## Hf3Ba/a-Al2O3 interface
ML-DFT (r2SCAN) results
remark: a learned potential made the glass
unrelaxed work of separation: 2.21 J/m²